# Estimates from a network trained on simulations for possibly hypothetical materials

ML-r²SCAN run on ZrGa6O11 (Pna21) finished: electronic dielectric constant = 4.0
ML-r2SCAN0 run on Ra4Si3Ge3O16 (Cmc21) finished: electronic dielectric constant = 2.7
ML-r²SCAN run on InSbO3 (R-3) finished: electronic part of the relative permittivity at the r²SCAN level = 4.1
ML-r²SCAN run on TbHfTaN4 (Pbca) finished: electronic dielectric constant = 10
ML-HSE06 run on Cd2FeF6 (P42/mnm) finished: electronic dielectric constant = 2.4
ML-HSE06 run on CsRbY2S4 (P-6m2) finished: electronic dielectric constant = 4.4
ML-HSE06, on the structure from r2SCAN+U run on Li2CuTi3O8 (P31c) finished: electronic dielectric constant = 4.6
ML-r2SCANh run on YTaNb2O6 (Amm2) finished: electronic dielectric constant = 7.6